Estimates, from a fitted model

For each compound: ML-estimated electron affinity E_A [eV]; ML-estimated total thermal conductivity [W/(cm K)]
P2H18RuC6Cl4, 2.9, 0.0194
SH5O2GeBr3, 3.2, 0.0089
KSrAs (P-62m), 1.7, 0.0139
CH6NGeBr3, 3.3, 0.0096
Be1.79Sn0.21N2, 1.8, 0.130
S3Pb0.95Co0.05, 4.1, 0.0095
LiMnP, 3.4, 0.071
OH6NSnCl2.82I0.18, 2.9, 0.0067
BaSb0.92Bi0.08Te3 (P212121), 3.8, 0.00421
HgTe0.1S0.9, 4.8, 0.0057
Zn0.79Sn1.21N2, 4.7, 0.198
Zn1.7Sn0.3N2, 3.9, 0.098
Se2Te, 4.6, 0.0159
CaH8C2S2N4Cl2, 2.2, 0.0134
LiO6PbSb3, 2.8, 0.0118
Zn0.7Mg0.3Te, 3.4, 0.0384
P2S2O, 3.4, 0.0286
As8S7.695Te0.405, 4.0, 0.0123
ZnAl2Te8Hg4, 4.4, 0.0066
CuH8C2Br2N4, 3.9, 0.0139
Cl5DyEu, 3.4, 0.0092